Surrogate-model predictions

formula	method	remark	result
YRh2(110) [Fd-3m]/Ni3P(100) [I-4] stack	ML-r²SCAN+rVV10	-	ideal work of separation (W_sep) 3.57 J m⁻²
P21/c MoO2(10-1) on P6/mmm BaAg5(11-21)	ML-r²SCAN+rVV10	-	ideal work of separation (W_sep) 1.22 J m⁻²
Sn(110) [I4_1/amd]/CrO2(101) [P4_2/mnm] stack	ML-r²SCAN+rVV10	-	ideal work of separation (W_sep) 1.27 J m⁻²
Al(001)–TiSi(210) interface	ML-r²SCAN+rVV10	this method has passed no lab check, and failed one on pairs that react	separation work 2.16 J m⁻²
MoTe2(001) [P2_1/m]/Co2Si(100) [Pnma] stack	ML-r²SCAN+rVV10	-	ideal work of separation (W_sep) 1.78 J m⁻²
IrO2(101) [P4_2/mnm]/WB2(0001) [P6_3/mmc] stack	ML-r²SCAN+rVV10	-	ideal work of separation (W_sep) 5.32 J m⁻²
BaPd(010) [Cmcm]/GaSe(0001) [P-6m2] stack	ML-r²SCAN+rVV10	this method failed a lab check: work of separation	ideal work of separation (W_sep) 0.6 J m⁻²
WC(10-10) [P-6m2]/AlP(110) [F-43m] stack	ML-r²SCAN+rVV10	this method failed a lab check: work of separation	ideal work of separation (W_sep) 2.05 J m⁻²
Ac(100) [Fm-3m]/CdCN2(01-12) [R-3m] stack	ML-r²SCAN+rVV10	this method failed a lab check: work of separation	ideal work of separation (W_sep) 1.32 J m⁻²
LiF(100) [Fm-3m]/CuBS2(110) [I-42d] stack	ML-r²SCAN+rVV10	-	ideal work of separation (W_sep) 0.23 J m⁻²
Pm-3n V3Sb(110) on Fm-3m K2SnCl6(110)	ML-r²SCAN+rVV10	this method failed a lab check: work of separation	ideal work of separation (W_sep) 2.15 J m⁻²
Ta(110) [Im-3m]/OsAl2(101) [I4/mmm] stack	ML-r²SCAN+rVV10	this method failed a lab check: work of separation	ideal work of separation (W_sep) 4.04 J m⁻²
NbP(001) [I4_1md]/La3TaO7(100) [Cmcm] stack	ML-r²SCAN+rVV10	this method failed a lab check: work of separation	ideal work of separation (W_sep) 1.86 J m⁻²
Co2FeSi(110) [Fm-3m]/AgGaS2(101) [I-42d] stack	ML-r²SCAN+rVV10	this method failed a lab check: work of separation	ideal work of separation (W_sep) 1.71 J m⁻²
Co2Si(001) [Pnma]/Ga4GeO8(001) [C2/m] stack	ML-r²SCAN+rVV10	this method failed a lab check: work of separation	ideal work of separation (W_sep) 2.04 J m⁻²
Ga(010) on Nb2O5(100) (B-type pentoxide structure)	ML-r²SCAN+rVV10	this method failed a lab check: a work of adhesion's change between two substrates	separation work 0.74 J m⁻²